{"compound": "tetragonal AlGaMgTe4", "space_group": "P4/nbm", "system": "Te vacancy (V_Te), in the growth limit that most favours this defect", "method": "ML-r²SCAN+rVV10 with HSE06 band edges", "remark": "further charges may be stable", "energy of defect formation with the Fermi level at the gap centre [eV]": 2.26}
{"compound": "monoclinic SiTiO4", "space_group": "P2/c", "system": "Si vacancy (V_Si), in the growth limit that most favours this defect", "method": "ML-r²SCAN with HSE06 band edges", "remark": "further charges may be stable", "energy of defect formation with the Fermi level at the gap centre [eV]": 5.00}
{"compound": "Hg4TeSe3", "space_group": "Pmm2", "system": "Pm on Te's site", "method": "an ML model of the study of a defect (r²SCAN+rVV10, against HSE06's band edges, with one trapped carrier's self-interaction removed)", "remark": "further charges may be stable", "mid-gap defect formation energy in the most favourable chemical-potential limit [eV]": 1.43}
{"compound": "monoclinic Ti3Sr2O8", "space_group": "C2/m", "system": "vanadium replacing Sr, in the growth limit that most favours this defect", "method": "ML-r²SCAN with HSE06 band edges", "remark": "further charges may be stable", "energy of defect formation with the Fermi level at the gap centre [eV]": -0.76}
{"compound": "monoclinic MgP2O6 (magnesium metaphosphate)", "space_group": "C2/c", "system": "Y replacing Mg (Y_Mg), in the growth limit that most favours this defect", "method": "ML-r²SCAN with HSE06 band edges", "remark": "further charges may be stable", "energy of defect formation with the Fermi level at the gap centre [eV]": 1.25}
{"compound": "monoclinic Ga2Ag2Se3S", "space_group": "C2", "system": "O replacing S (O_S), in the growth limit that most favours this defect", "method": "ML-r²SCAN with HSE06 band edges", "remark": "further charges may be stable", "energy of defect formation with the Fermi level at the gap centre [eV]": 0.80}
{"compound": "monoclinic InMnSr2S5", "space_group": "P2_1", "system": "Mn vacancy (V_Mn), in the growth limit that most favours this defect", "method": "ML-r²SCAN+rVV10 with HSE06 band edges", "remark": "further charges may be stable", "energy of defect formation with the Fermi level at the gap centre [eV]": 1.40}
{"compound": "monoclinic Mg3Se2S", "space_group": "Cc", "system": "In replacing Mg (In_Mg)", "method": "an ML model of the study of a defect (r²SCAN+rVV10, against HSE06's band edges, with one trapped carrier's self-interaction removed)", "remark": "further charges may be stable", "mid-gap defect formation energy in the most favourable chemical-potential limit [eV]": -0.03}
{"compound": "monoclinic MgGeO3 (magnesium metagermanate)", "space_group": "C2/c", "system": "Ag replacing Ge (Ag_Ge), in the growth limit that most favours this defect", "method": "ML-r²SCAN with HSE06 band edges", "remark": "further charges may be stable", "energy of defect formation with the Fermi level at the gap centre [eV]": 3.91}
{"compound": "Sr2GeO4", "space_group": "Pna21", "system": "interstitial Al", "method": "an ML model of the study of a defect (r²SCAN, against HSE06's band edges)", "remark": "further charges may be stable", "mid-gap defect formation energy in the most favourable chemical-potential limit [eV]": 2.45}
{"compound": "monoclinic Mg2Ge3O8", "space_group": "C2/m", "system": "F replacing O (F_O), in the growth limit that most favours this defect", "method": "ML-r²SCAN with HSE06 band edges", "remark": "further charges may be stable", "energy of defect formation with the Fermi level at the gap centre [eV]": 0.17}
{"compound": "Sr2HfSnO6", "space_group": "P21/c", "system": "Ni on Hf's site", "method": "an ML model of the study of a defect (r²SCAN, against HSE06's band edges)", "remark": "further charges may be stable", "mid-gap defect formation energy in the most favourable chemical-potential limit [eV]": 0.12}
{"compound": "hexagonal WTe2 (tungsten telluride)", "space_group": "P6_3/mmc", "system": "Nb replacing W (Nb_W), in the growth limit that most favours this defect", "method": "ML-r²SCAN+rVV10 with HSE06 band edges", "remark": "further charges may be stable", "energy of defect formation with the Fermi level at the gap centre [eV]": -0.15}
{"compound": "monoclinic TaLaBa2O6", "space_group": "P2_1/c", "system": "H at an interstitial site (H_i), in the growth limit that most favours this defect", "method": "ML-r²SCAN with HSE06 band edges", "remark": "further charges may be stable", "energy of defect formation with the Fermi level at the gap centre [eV]": 0.70}
{"compound": "Zn2SiO4", "space_group": "I-42d", "system": "Al on Zn's site, in the growth that favours it most", "method": "ML-r²SCAN with HSE06 band edges", "remark": "further charges may be stable", "energy of defect formation with the Fermi level at the gap centre [eV]": -0.53}
{"compound": "trigonal Mg2SrS3", "space_group": "P-3m1", "system": "Li replacing Sr (Li_Sr), in the growth limit that most favours this defect", "method": "ML-r²SCAN with HSE06 band edges", "remark": "further charges may be stable", "energy of defect formation with the Fermi level at the gap centre [eV]": -0.70}
{"compound": "AlN", "space_group": "P63mc", "system": "S on N's site, in the growth that favours it most", "method": "ML-r²SCAN with HSE06 band edges", "remark": "further charges may be stable", "energy of defect formation with the Fermi level at the gap centre [eV]": 0.89}
{"compound": "trigonal Y2O3 (yttrium(III) oxide)", "space_group": "P-3m1", "system": "C replacing O (C_O), in the growth limit that most favours this defect", "method": "ML-r²SCAN with HSE06 band edges", "remark": "further charges may be stable", "energy of defect formation with the Fermi level at the gap centre [eV]": 2.75}
{"compound": "monoclinic BaB2Se4", "space_group": "Cc", "system": "H at an interstitial site (H_i), in the growth limit that most favours this defect", "method": "ML-r²SCAN+rVV10 with HSE06 band edges", "remark": "further charges may be stable", "energy of defect formation with the Fermi level at the gap centre [eV]": 1.28}
{"compound": "monoclinic NaZnPO4 (sodium zinc orthophosphate)", "space_group": "P2_1/c", "system": "F replacing O (F_O), in the growth limit that most favours this defect", "method": "ML-r²SCAN with HSE06 band edges", "remark": "further charges may be stable", "energy of defect formation with the Fermi level at the gap centre [eV]": 0.79}
{"compound": "rhombohedral Tl3SbS3", "space_group": "R3m", "system": "P replacing S (P_S), in the growth limit that most favours this defect", "method": "ML-r²SCAN+rVV10 with HSE06 band edges", "remark": "further charges may be stable", "energy of defect formation with the Fermi level at the gap centre [eV]": 1.28}
{"compound": "tetragonal MgGeAs2 (magnesium germanium diarsenide)", "space_group": "I-42d", "system": "Ni replacing Ge (Ni_Ge)", "method": "an ML model of the study of a defect (r²SCAN, against HSE06's band edges)", "remark": "further charges may be stable", "mid-gap defect formation energy in the most favourable chemical-potential limit [eV]": 1.99}
{"compound": "Sr2ZnN2", "space_group": "I4/mmm", "system": "C on N's site, in the growth that favours it most", "method": "ML-r²SCAN with HSE06 band edges", "remark": "further charges may be stable", "energy of defect formation with the Fermi level at the gap centre [eV]": 2.97}
{"compound": "monoclinic (NO2)AsF6 (nitryl hexafluoroarsenate)", "space_group": "C2/m", "system": "Mo replacing As (Mo_As)", "method": "an ML model of the study of a defect (r²SCAN+rVV10, against HSE06's band edges)", "remark": "further charges may be stable", "mid-gap defect formation energy in the most favourable chemical-potential limit [eV]": 0.97}
{"compound": "orthorhombic MoBi2O6", "space_group": "Aea2", "system": "Ge at an interstitial site (Ge_i)", "method": "an ML model of the study of a defect (r²SCAN, against HSE06's band edges, with one trapped carrier's self-interaction removed)", "remark": "further charges may be stable", "mid-gap defect formation energy in the most favourable chemical-potential limit [eV]": -0.32}
{"compound": "tetragonal Cd2HgMgSe4", "space_group": "I-42m", "system": "Al replacing Mg (Al_Mg), in the growth limit that most favours this defect", "method": "ML-r²SCAN+rVV10 with HSE06 band edges", "remark": "further charges may be stable", "energy of defect formation with the Fermi level at the gap centre [eV]": -0.37}
{"compound": "orthorhombic Al2BaTe4", "space_group": "Pnma", "system": "Ba interstitial (Ba_i), in the growth limit that most favours this defect", "method": "ML-r²SCAN+rVV10 with HSE06 band edges", "remark": "further charges may be stable", "energy of defect formation with the Fermi level at the gap centre [eV]": 3.25}
{"compound": "monoclinic Zn4ThNa3As5", "space_group": "Pm", "system": "Na interstitial (Na_i), in the growth limit that most favours this defect", "method": "ML-r²SCAN with HSE06 band edges", "remark": "further charges may be stable", "energy of defect formation with the Fermi level at the gap centre [eV]": 0.93}
{"compound": "Ba2B4Se13", "space_group": "P21/c", "system": "F on Se's site, in the growth that favours it most", "method": "ML-r²SCAN with HSE06 band edges", "remark": "further charges may be stable", "energy of defect formation with the Fermi level at the gap centre [eV]": 0.99}
{"compound": "tetragonal AlPd2Ta2Sb", "space_group": "I-42d", "system": "Se at an interstitial site (Se_i), in the growth limit that most favours this defect", "method": "ML-r²SCAN with HSE06 band edges", "remark": "further charges may be stable", "energy of defect formation with the Fermi level at the gap centre [eV]": 3.43}
{"compound": "ZnZrN2", "space_group": "Pna21", "system": "C on N's site", "method": "an ML model of the study of a defect (r²SCAN, against HSE06's band edges)", "remark": "further charges may be stable", "mid-gap defect formation energy in the most favourable chemical-potential limit [eV]": 2.44}
{"compound": "triclinic K2GeSe3", "space_group": "P-1", "system": "Br replacing Se (Br_Se), in the growth limit that most favours this defect", "method": "ML-r²SCAN+rVV10 with HSE06 band edges", "remark": "further charges may be stable", "energy of defect formation with the Fermi level at the gap centre [eV]": 1.02}